Wherever a method is named below, the value is a machine-learned estimate of what it would give, not a calculation or measurement. Some random noise has been added.

For the relaxed film-substrate work of separation of the W(110)/V-ended V3Si(001) (A15 structure) interface after the addition of H impurities at 1.4e15 cm⁻² (remark: this method has passed no lab check, and failed one on pairs that react), ML-estimated r2SCAN+rVV10 yields 3.15 J/m².
The ML-estimated r2SCAN data give the interfacial work of separation (both surfaces relaxed, impurity retained by the one that binds it more strongly) for the Ru(0001)/C-ended tungsten carbide-type WC(0001) junction incorporating Si impurities at 2.7e14 cm⁻² (remark: not checked against measurements) as 3.6 J/m².
For the Re(0001)/VB(111) (CrB structure) stack with 6.7 atoms/nm² of B between the layers (remark: not checked against measurements), ML-estimated r2SCAN gives the separation energy per unit area (after relaxation, impurity kept on the side that minimizes the energy) as 4.9 J/m2.
For Zn(0001)/FeB-type HfSi(111) with 5.2e14 S atoms per square centimetre between film and substrate (remark: not checked against measurements), the work of separation after relaxation at the ML-estimated r2SCAN level of theory is 0.7 J/m2.
Using ML-estimated r2SCAN+rVV10, we find that the relaxed separation energy per unit area for a layer of Tl(0001) on a substrate of C40-type TaSi2(10-11) with Ti at 13.5 atoms per nm² sandwiched between them (remark: this method has passed no lab check, and failed one on pairs that react) is 2.18 J/m2.
For a layer of Ru(0001) on a substrate of MgGa2O4(001) (spinel structure) with 1/2 ML of Si sandwiched between them (remark: this method failed a lab check: a work of adhesion's change between two substrates), the relaxed separation work expected from ML-estimated r2SCAN+rVV10 is about 1.7 J/m2.
Here the interfacial work of separation for the Cr(110)/Y2O3(110) (bixbyite structure) junction incorporating Cl at a dose of 5.1e14 cm^-2 (remark: this method failed a lab check: a work of adhesion's change between two substrates) is given by ML-estimated r2SCAN+rVV10 as 0.74 J/m².
